{"formula": "interface of YInO₃ with CaHfₓSn₁₋ₓO₃ (x = 0.25) grown on SrSnO₃(001)", "xc": "an ML model of a dielectric-dependent hybrid with spin–orbit coupling", "remark": "this method failed a lab check", "valence-band offset (YInO₃ minus CaHf₀.₂₅Sn₀.₇₅O₃) [eV]": 0.83}
{"formula": "interface of BaSnO₃ with SrₓPb₁₋ₓTiO₃ (x = 0.5) grown on SrTiO₃(001)", "xc": "an ML model of a dielectric-dependent hybrid with spin–orbit coupling", "remark": "this method failed a lab check", "valence-band offset (BaSnO₃ minus Sr₀.₅Pb₀.₅TiO₃) [eV]": -1.74}
{"formula": "Sr0.5Ca0.5Zr0.75Hf0.25O3/La0.5Y0.5ScO3 on SrSnO3(001)", "xc": "an ML model of a dielectric-dependent hybrid with spin–orbit coupling", "remark": "this method failed a lab check", "valence-band offset (Sr₀.₅Ca₀.₅Zr₀.₇₅Hf₀.₂₅O₃ minus La₀.₅Y₀.₅ScO₃) [eV]": -0.59}
{"formula": "interface of β-Al₀.₅In₀.₂₅Ga₁.₂₅O₃ with β-(InₓGa₁₋ₓ)₂O₃ (x = 0.25) grown on β-Ga₂O₃(010)", "xc": "an ML model of a dielectric-dependent hybrid with spin–orbit coupling", "remark": "this method failed a lab check", "valence-band offset (β-Al₀.₅In₀.₂₅Ga₁.₂₅O₃ minus β-In₀.₅Ga₁.₅O₃) [eV]": 0.05}
{"formula": "interface of BaₓPb₁₋ₓHfO₃ (x = 0.5) with KTaO₃ grown on LaAl₀.₅Sc₀.₅O₃(001)", "xc": "an ML model of a dielectric-dependent hybrid with spin–orbit coupling", "remark": "this method failed a lab check", "valence-band offset (Ba₀.₅Pb₀.₅HfO₃ minus KTaO₃) [eV]": 0.89}
{"formula": "interface of β-(AlₓIn₁₋ₓ)₂O₃ (x = 0.75) with β-Al₀.₅In₀.₂₅Ga₁.₂₅O₃ grown on β-Al₁.₅Ga₀.₅O₃(010)", "xc": "an ML model of a dielectric-dependent hybrid with spin–orbit coupling", "remark": "this method failed a lab check", "valence-band offset (β-Al₁.₅In₀.₅O₃ minus β-Al₀.₅In₀.₂₅Ga₁.₂₅O₃) [eV]": -0.32}
{"formula": "interface of PbSnO₃ with PbZrO₃ grown on SrSnO₃(001)", "xc": "an ML model of a dielectric-dependent hybrid with spin–orbit coupling", "remark": "this method failed a lab check", "valence-band offset (PbSnO₃ minus PbZrO₃) [eV]": -0.28}
{"formula": "interface of β-(InₓGa₁₋ₓ)₂O₃ (x = 0.125) with β-AlInₓGa₁₋ₓO₃ (x = 0.25) grown on β-Al₀.₅Ga₁.₅O₃(001)", "xc": "an ML model of a dielectric-dependent hybrid with spin–orbit coupling", "remark": "this method failed a lab check", "valence-band offset (β-In₀.₂₅Ga₁.₇₅O₃ minus β-AlIn₀.₂₅Ga₀.₇₅O₃) [eV]": 0.16}
{"formula": "β-Al0.5In0.5GaO3/β-Al0.25In0.25Ga1.5O3 on β-Al0.75In0.25GaO3(001)", "xc": "an ML model of a dielectric-dependent hybrid with spin–orbit coupling", "remark": "this method failed a lab check", "valence-band offset (β-Al₀.₅In₀.₅GaO₃ minus β-Al₀.₂₅In₀.₂₅Ga₁.₅O₃) [eV]": 0.21}
{"formula": "Sr0.5Ca0.5ZrO3/YLuO3 on BiSc0.25In0.75O3(001)", "xc": "an ML model of a dielectric-dependent hybrid with spin–orbit coupling", "remark": "this method failed a lab check", "valence-band offset (Sr₀.₅Ca₀.₅ZrO₃ minus YLuO₃) [eV]": -0.94}
{"formula": "KTa0.75Nb0.25O3/PbTiO3 on KNbO3(001)", "xc": "an ML model of a dielectric-dependent hybrid with spin–orbit coupling", "remark": "this method failed a lab check", "valence-band offset (KTa₀.₇₅Nb₀.₂₅O₃ minus PbTiO₃) [eV]": -1.14}
{"formula": "interface of CaₓPb₁₋ₓZrO₃ (x = 0.5) with CaZrₓTi₁₋ₓO₃ (x = 0.75) grown on NdGaO₃(001)", "xc": "an ML model of a dielectric-dependent hybrid with spin–orbit coupling", "remark": "this method failed a lab check", "valence-band offset (Ca₀.₅Pb₀.₅ZrO₃ minus CaZr₀.₇₅Ti₀.₂₅O₃) [eV]": 1.51}